Estimated by a model fitted to DFT

At the ML-HSE06 level, Ba substituting for Hf immediately neighbouring interstitial N in monoclinic HfO2 (remark: shallow levels aren't counted) shows a thermodynamic +1/0 level above the valence band of 1.65 eV.